Surrogate-model predictions

- Im-3m Nb(110) on P63/mmc Nd(0001): ML-predicted r2SCAN+rVV10 work of separation W_sep 2.9 J m⁻²
- I-42d AgAlS2(103) on R-3m CuCrO2(11-20): ML-predicted r2SCAN+rVV10 work of separation W_sep 1.8 J m⁻²
- Th(100) covered by Cd(10-11): ML-predicted r2SCAN+rVV10 work of separation W_sep 2.1 J m⁻²
- NbSe2(0001) covered by Ir3Ge7(100): ML-predicted r2SCAN+rVV10 work of separation W_sep 1 J m⁻²
- Ru2B3(10-11) covered by Na(100): ML-predicted r2SCAN+rVV10 work of separation W_sep 1.7 J m⁻²
- Ta(100) covered by YZn(100): ML-predicted r2SCAN+rVV10 work of separation W_sep 3.5 J m⁻²
- SrNbO3(010) covered by Zr3Te(100): ML-predicted r2SCAN+rVV10 work of separation W_sep 2.7 J m⁻²
- film of Os(0001) on δ-MoN-type MoN(10−11): ML-predicted r2SCAN+rVV10 (remark: this method has passed no lab check, and failed one on pairs that react) work of separation W_sep 4.6 J m⁻²
- PtSi(101) covered by TaO2(110): ML-predicted r2SCAN+rVV10 work of separation W_sep 1.5 J m⁻²
- Pm-3m Pd3Sn(111) on R-3c Ti2O3(0001): ML-predicted r2SCAN+rVV10 work of separation W_sep 2.2 J m⁻²
- Fm-3m GeTe(110) on Pnma LaScO3(100): ML-predicted r2SCAN+rVV10 work of separation W_sep 1 J m⁻²
- Li(110) on TiAl-ended Ti3AlC(111) (antiperovskite structure): ML-predicted r2SCAN+rVV10 (remark: this method has passed no lab check, and failed one on pairs that react) work of separation W_sep 1.8 J m⁻²
- Nb2GaC(0001) covered by MoP(10-11): ML-predicted r2SCAN+rVV10 work of separation W_sep 4.7 J m⁻²
- film of Os(0001) on rock salt-type LiF(001): ML-predicted r2SCAN+rVV10 (remark: this method failed a lab check: a work of adhesion's change between two substrates) work of separation W_sep 0.5 J m⁻²
- Nd2O2Se(0001) covered by NbAs2(20-1): ML-predicted r2SCAN+rVV10 (remark: this method failed a lab check: work of separation) work of separation W_sep 0.9 J m⁻²
- InP(100) covered by BaZnO2(01-12): ML-predicted r2SCAN+rVV10 work of separation W_sep 1.3 J m⁻²
- AlGaN2(100) [wurtzite (11-20)] covered by Si2N2O(100): ML-predicted r2SCAN+rVV10 work of separation W_sep 2.8 J m⁻²
- I-4 InPS4(100) on I-42m Cu2CdGeSe4(001): ML-predicted r2SCAN+rVV10 work of separation W_sep 0.3 J m⁻²
- Sr3As4(010) covered by Ti2InN(0001): ML-predicted r2SCAN+rVV10 (remark: this method failed a lab check: work of separation) work of separation W_sep 3 J m⁻²
- Ge2As2Te5(0001) covered by SrTl(111): ML-predicted r2SCAN+rVV10 (remark: this method failed a lab check: work of separation) work of separation W_sep 1.3 J m⁻²
- P4/mmm PdHg(101) on P42/nmc HfO2(001): ML-predicted r2SCAN+rVV10 (remark: this method failed a lab check: work of separation) work of separation W_sep 0.7 J m⁻²
- P63/mmc Ti2InN(10-10) on Fm-3m Au(110): ML-predicted r2SCAN+rVV10 work of separation W_sep 2.1 J m⁻²
- ZrGe2(001) covered by TiAl(101): ML-predicted r2SCAN+rVV10 work of separation W_sep 2.9 J m⁻²
- AgAuF4(112) covered by BaTe3(100): ML-predicted r2SCAN+rVV10 work of separation W_sep 1.1 J m⁻²
- Al(100) covered by NbP(103): ML-predicted r2SCAN+rVV10 work of separation W_sep 2.2 J m⁻²
- Sr2ZnN2(001) covered by NbP(001): ML-predicted r2SCAN+rVV10 (remark: this method failed a lab check: work of separation) work of separation W_sep 2.1 J m⁻²
- AlSb(110) covered by KAs(001): ML-predicted r2SCAN+rVV10 work of separation W_sep 0.4 J m⁻²
- Na3OCl(110) covered by cubic TaN(100): ML-predicted r2SCAN+rVV10 (remark: this method failed a lab check: work of separation) work of separation W_sep 0.4 J m⁻²
- I4/mmm NbGa3(001) on Pnma MoGe2(101): ML-predicted r2SCAN+rVV10 work of separation W_sep 2.8 J m⁻²
- LuRh2(110) covered by Mn5Ge3(10-10): ML-predicted r2SCAN+rVV10 work of separation W_sep 3.7 J m⁻²
- CaMg2Sb2(0001) covered by IrSi(010): ML-predicted r2SCAN+rVV10 (remark: this method failed a lab check: work of separation) work of separation W_sep 1.5 J m⁻²
- CaAl4O7(100) covered by TaAs2(20-1): ML-predicted r2SCAN+rVV10 (remark: this method failed a lab check: work of separation) work of separation W_sep 0.7 J m⁻²